Estimated by a model fitted to DFT

ML-estimated r2SCAN+rVV10 run on cubic Ir (111) grown on hexagonal Cd (10-11) finished: work of separation = 3.2 J m-2
ML-estimated r2SCAN+rVV10 run on hexagonal Zr5Si3 (10-10) grown on MAX-phase Ti2GaN (0001) finished: work of separation = 4.4 J m-2
ML-estimated r2SCAN+rVV10 run on cubic PbS (100) grown on orthorhombic Zn2SnO4 (001) [spinel (100)] finished: work of separation = 1.2 J m-2
ML-estimated r2SCAN+rVV10 run on orthorhombic Cu3Ge (001) grown on trigonal HfTe2 (0001) finished: work of separation = 0.8 J m-2
ML-estimated r2SCAN+rVV10 run on Pca21 PtGeSe(100) on Fmmm Cs2P3(111) finished: work of separation = 0.5 J m-2
ML-estimated r2SCAN+rVV10 run on CuPd (110) on a δ-MoN-type MoN (0001) substrate (remark: this method has passed no lab check, and failed one on pairs that react) finished: work of separation = 2.6 J m-2
ML-estimated r2SCAN+rVV10 run on zinc-blende BeTe (110) grown on tetragonal Cu2CdGeSe4 (001) finished: work of separation = 0.3 J m-2
ML-estimated r2SCAN+rVV10 run on P63/mmc PtSn(10-10) on P-4m2 AlInP2(001) [zincblende (100)] (remark: this method failed a lab check: work of separation) finished: work of separation = 1.5 J m-2
ML-estimated r2SCAN+rVV10 run on tetragonal Fe2B (101) grown on CsCl-type HoHg (111) finished: work of separation = 2.9 J m-2
ML-estimated r2SCAN+rVV10 run on orthorhombic Ir2Si (100) grown on orthorhombic ScGe2 (001) finished: work of separation = 4.3 J m-2
ML-estimated r2SCAN+rVV10 run on cubic Ta3Al2C (100) grown on monoclinic TaAs2 (20-1) finished: work of separation = 2.9 J m-2
ML-estimated r2SCAN+rVV10 run on tetragonal Nb5Se4 (110) grown on tetragonal Na2HgO2 (110) (remark: this method failed a lab check: work of separation) finished: work of separation = 1.1 J m-2